{"formula": "amorphous 75MgO–25SiO2 (mol%)", "xc": "ML-r2SCAN+rVV10", "remark": "a learned potential made the glass", "Young's modulus E [GPa]": 116}
{"formula": "amorphous Mo54B46", "xc": "ML-r2SCAN", "remark": "a learned potential made the glass; the modulus is about 15% above a fully relaxed glass's", "Young's modulus E [GPa]": 278}
{"formula": "amorphous Pd38Si38La19Na5 oxide", "xc": "ML-r2SCAN+rVV10", "remark": "a learned potential made the glass", "Young's modulus E [GPa]": 68}
{"formula": "amorphous 85SnO2–11.4HfO2–3.6In2O3 (mol%)", "xc": "ML-r2SCAN+rVV10", "remark": "a learned potential made the glass", "Young's modulus E [GPa]": 130}
{"formula": "amorphous Ge4Te79Se17", "xc": "ML-r2SCAN+rVV10", "remark": "a learned potential made the glass", "Young's modulus E [GPa]": 18.2}
{"formula": "amorphous 25.5Al2O3–40.3ZrO2–25.5SiO2–8.7Ta2O5 (mol%)", "xc": "ML-r2SCAN+rVV10", "remark": "a learned potential made the glass", "Young's modulus E [GPa]": 115}
{"formula": "amorphous Ta61Si32Zr7 oxynitride with 23% N", "xc": "ML-r2SCAN+rVV10", "remark": "a learned potential made the glass", "Young's modulus E [GPa]": 108}
{"formula": "amorphous 41.8Y2O3–58.2HfO2 (mol%)", "xc": "ML-r2SCAN+rVV10", "remark": "a learned potential made the glass", "Young's modulus E [GPa]": 126}
{"formula": "amorphous Zr47Hf39Ta8Si6 oxide", "xc": "ML-r2SCAN+rVV10", "remark": "a learned potential made the glass", "Young's modulus E [GPa]": 134}
{"formula": "amorphous Al0.57Bi0.43O1.167N0.222", "xc": "ML-r2SCAN+rVV10", "remark": "a learned potential made the glass", "Young's modulus E [GPa]": 90}
{"formula": "amorphous 58Al2O3–42La2O3 (mol%)", "xc": "ML-r2SCAN+rVV10", "remark": "a learned potential made the glass", "Young's modulus E [GPa]": 98}
{"formula": "amorphous Ge67Ga19Al14 oxide", "xc": "ML-r2SCAN+rVV10", "remark": "a learned potential made the glass", "Young's modulus E [GPa]": 63}
{"formula": "amorphous Bi64Ba36 oxide", "xc": "ML-r2SCAN+rVV10", "remark": "a learned potential made the glass", "Young's modulus E [GPa]": 33.3}
{"formula": "amorphous Sb74B26 (mass density 2.362 g cm⁻³)", "xc": "ML-r2SCAN+rVV10", "remark": "a learned potential made the glass", "Young's modulus E [GPa]": 62}
{"formula": "amorphous 48.6SiO2–35.8ZrO2–15.6Ta2O5 (mol%)", "xc": "ML-r2SCAN+rVV10", "remark": "a learned potential made the glass", "Young's modulus E [GPa]": 81}
{"formula": "amorphous Ni44Zr30Si17Y9 oxide", "xc": "ML-r2SCAN+rVV10", "remark": "a learned potential made the glass", "Young's modulus E [GPa]": 111}